Machine-learning estimates, not calculations

α-quartz SiO2, complex of a zinc-for-silicon substitution and interstitial fluorine (Zn_Si–F_i)
functional: ML-predicted HSE
remark: shallow levels aren't counted
transition level above valence band (-2/-3): 4.24 eV

C in Fd-3m, P on C's site next to interstitial Ni
functional: ML-estimated HSE
remark: shallow levels aren't counted
transition level above valence band (+1/0): 2.86 eV

monoclinic HfO2 in P21/c, S on O's site next to interstitial Ni
functional: surrogate HSE
binding energy (positive if they attract) (between neutral defects): 0.65 eV

anatase TiO2 in #141, complex of a tantalum-for-titanium substitution and the oxygen self-interstitial (Ta_Ti–O_i)
functional: surrogate HSE
binding energy (positive if they attract) (between neutral defects): 0.65 eV

hafnon (HfSiO4), complex of an aluminum-for-silicon substitution and an iron-for-silicon substitution (Al_Si–Fe_Si)
functional: surrogate HSE
binding energy (positive if they attract) (Al_Si(-1) + Fe_Si(0) → Al_Si–Fe_Si(-1)): 0.17 eV

wurtzite BeO in #186, complex of a carbon-for-oxygen substitution and interstitial hydrogen (C_O–H_i)
functional: surrogate HSE
remark: shallow levels aren't counted
transition level above valence band (0/-1): 3.39 eV

beta-Si3N4 in #176, complex of a boron-for-silicon substitution and a carbon-for-nitrogen substitution (B_Si–C_N)
functional: ML-estimated HSE
remark: shallow levels aren't counted
transition level above valence band (0/-1): 2.46 eV

bixbyite In2O3, vacancy-mediated barium diffusion on the indium sublattice, -4 charge state
functional: estimated r²SCAN
migration barrier: 2.44 eV